Estimates, from a fitted model

# ML-estimated Young's modulus [GPa]; ML-estimated θ_D [K]; ML-estimated melting temperature [kelvin]
Ba<sub>4</sub>La<sub>3</sub>SmO<sub>10</sub>, 112 319 2100
F<sub>12</sub>Ti, 15.7 204 180
LiTi<sub>2</sub>As<sub>3</sub>O<sub>12</sub> (#167), 128 510 1300
V<sub>0.95</sub>Y<sub>0.05</sub>C<sub>0.88</sub>, 402 839 2700
Li<sub>3</sub>PrO<sub>3</sub>, 148 549 1600
Se<sub>0.3</sub>Te<sub>0.7</sub> (#225), 38.6 155 660
Mg<sub>2</sub>Ge<sub>3</sub>, 61 294 840
Ca<sub>2</sub>H<sub>4</sub>Fe<sub>2</sub>Ge<sub>3</sub>O<sub>12</sub>, 88 425 1200
Ba<sub>0.92</sub>Ni<sub>4</sub>Sb<sub>10.92</sub>Sn<sub>1.08</sub>, 108 255 1100
Si<sub>0.8673</sub>Ge<sub>0.0177</sub>Fe<sub>0.112</sub>O<sub>0.0018</sub>, 211 653 1200